ML estimates for known or invented materials:

Within ML-r2SCAN+rVV10 shifted to the HSE06 gap, orthorhombic Ba3TeS2 (Immm) is found to have a direct-transition absorption onset at α = 10 × 10⁴ cm⁻¹ of 3.17 eV. RbCu2BP2O8(OH)2 (P212121) was studied in ML-r2SCAN shifted to the HSE06 gap, where its direct-transition absorption onset at α = 10 × 10⁴ cm⁻¹ equals 4.78 eV. Within ML-r2SCAN shifted to the HSE06 gap, monoclinic calcium molybdenum oxide (CaMoO4) (C2/m) is found to have a direct-transition absorption onset at α = 10 × 10⁴ cm⁻¹ of 5.97 eV. Within ML-r2SCAN+rVV10 shifted to the HSE06 gap, monoclinic K2TiI4Cl2 (C2/m) is found to have a direct-transition absorption onset at α = 10 × 10⁴ cm⁻¹ of 2.21 eV. Within ML-r2SCAN+rVV10 shifted to the HSE06 gap, C8H7BrB2 (C2/c) is found to have a direct-transition absorption onset at α = 10 × 10⁴ cm⁻¹ of 3.96 eV. Within ML-r2SCAN+rVV10 shifted to the HSE06 gap, hexagonal CsYTe2 (P63/mmc) is found to have a direct-transition absorption onset at α = 10 × 10⁴ cm⁻¹ of 2.92 eV. Within ML-r2SCAN+rVV10 shifted to the HSE06 gap, PtGeSe3 (C2/m) is found to have a direct-transition absorption onset at α = 10 × 10⁴ cm⁻¹ of 2.47 eV. Within ML-r2SCAN+rVV10 shifted to the HSE06 gap, monoclinic Be2Br3Cl (Cm) is found to have a direct-transition absorption onset at α = 10 × 10⁴ cm⁻¹ of 7.50 eV. Within ML-r2SCAN+rVV10 shifted to the HSE06 gap, rhombohedral KDyTe2 (R-3m) is found to have a direct-transition absorption onset at α = 10 × 10⁴ cm⁻¹ of 2.96 eV. orthorhombic K2Zn3O4 (Ibam) was studied in ML-r2SCAN shifted to the HSE06 gap, where its direct-transition absorption onset at α = 10 × 10⁴ cm⁻¹ equals 4.35 eV. orthorhombic Li4Sr3As4 (Immm) was studied in ML-r2SCAN shifted to the HSE06 gap, where its direct-transition absorption onset at α = 10 × 10⁴ cm⁻¹ equals 2.30 eV. cubic La3AlO6 (Ia-3) was studied in ML-r2SCAN shifted to the HSE06 gap, where its direct-transition absorption onset at α = 10 × 10⁴ cm⁻¹ equals 5.35 eV. triclinic In3Ga2Bi6BO18 (P1) was studied in ML-r2SCAN+U shifted to the HSE06 gap, where its direct-transition absorption onset at α = 10 × 10⁴ cm⁻¹ equals 4.58 eV. orthorhombic Mg2SnS4 (Cmmm) was studied in ML-r2SCAN+rVV10 shifted to the HSE06 gap, where its direct-transition absorption onset at α = 10 × 10⁴ cm⁻¹ equals 3.52 eV. rhombohedral La2MgRuO6 (R-3) was studied in ML-r2SCAN shifted to the HSE06 gap, where its direct-transition absorption onset at α = 10 × 10⁴ cm⁻¹ equals 2.13 eV. Within ML-r2SCAN shifted to the HSE06 gap+SOC, MnPbI4 (P2/m) is found to have a direct-transition absorption onset at α = 10 × 10⁴ cm⁻¹ of 3.23 eV. cubic LiMnSnF5 (F-43m) was studied in ML-r2SCAN+U shifted to the HSE06 gap, where its direct-transition absorption onset at α = 10 × 10⁴ cm⁻¹ equals 5.25 eV. Within ML-r2SCAN shifted to the HSE06 gap, TlPdGaF6 (P312) is found to have a direct-transition absorption onset at α = 10 × 10⁴ cm⁻¹ of 4.84 eV. Within ML-r2SCAN shifted to the HSE06 gap+SOC, orthorhombic TlH6C14N2Cl8 (Fdd2) is found to have a direct-transition absorption onset at α = 10 × 10⁴ cm⁻¹ of 3.11 eV. tetragonal Cs3Ba2Cl2F5 (I4/mmm) was studied in ML-r2SCAN+U shifted to the HSE06 gap, where its direct-transition absorption onset at α = 10 × 10⁴ cm⁻¹ equals 7.62 eV. C10H14Br2ClN (P-1) was studied in ML-r2SCAN+rVV10 shifted to the HSE06 gap, where its direct-transition absorption onset at α = 10 × 10⁴ cm⁻¹ equals 4.82 eV. orthorhombic RbTeO2Br (Pmmn) was studied in ML-r2SCAN+rVV10 shifted to the HSE06 gap, where its direct-transition absorption onset at α = 10 × 10⁴ cm⁻¹ equals 4.10 eV. monoclinic GdSc2AuO6 (P2/m) was studied in ML-r2SCAN shifted to the HSE06 gap, where its direct-transition absorption onset at α = 10 × 10⁴ cm⁻¹ equals 4.51 eV. Within ML-r2SCAN+U shifted to the HSE06 gap, CaAl3(PO4)3 (Imma) is found to have a direct-transition absorption onset at α = 10 × 10⁴ cm⁻¹ of 7.78 eV. Rb2AgBP2 (C2/m) was studied in ML-r2SCAN+rVV10 shifted to the HSE06 gap, where its direct-transition absorption onset at α = 10 × 10⁴ cm⁻¹ equals 2.76 eV. Within ML-r2SCAN+U shifted to the HSE06 gap, tetragonal Ba8SrCu3W4O24 (P-4m2) is found to have a direct-transition absorption onset at α = 10 × 10⁴ cm⁻¹ of 4.04 eV. monoclinic RbGaH3 (C2/m) was studied in ML-r2SCAN shifted to the HSE06 gap, where its direct-transition absorption onset at α = 10 × 10⁴ cm⁻¹ equals 4.63 eV. monoclinic HgGa4As4Se (Pm) was studied in ML-r2SCAN shifted to the HSE06 gap, where its direct-transition absorption onset at α = 10 × 10⁴ cm⁻¹ equals 2.36 eV. tetragonal BaTl3In2B3S10 (I-4) was studied in ML-r2SCAN shifted to the HSE06 gap, where its direct-transition absorption onset at α = 10 × 10⁴ cm⁻¹ equals 3.51 eV. Within ML-r2SCAN+U shifted to the HSE06 gap, triclinic K2CaMnAl2(PO4)2(OH)2F4 (P-1) is found to have a direct-transition absorption onset at α = 10 × 10⁴ cm⁻¹ of 8.77 eV. Within ML-r2SCAN shifted to the HSE06 gap, rhombohedral RbScO2 (R-3m) is found to have a direct-transition absorption onset at α = 10 × 10⁴ cm⁻¹ of 5.79 eV. tetragonal In2Hf2O5Te2 (I4/mmm) was studied in ML-r2SCAN+rVV10 shifted to the HSE06 gap, where its direct-transition absorption onset at α = 10 × 10⁴ cm⁻¹ equals 2.59 eV.